Approximate values from a learned model for materials that may not exist (not simulated directly)

With ML-DFT-r2SCAN, we obtain for IrNiB8 (P2/m) an E_f of -0.07 eV atom⁻¹.

Calculations on 1L-ZrNCl on a TaSe2 electrode with ML-r2SCAN+rVV10 with HSE06 band edges (remark: this method failed a lab check) yield an n-type barrier height of 0.99 eV.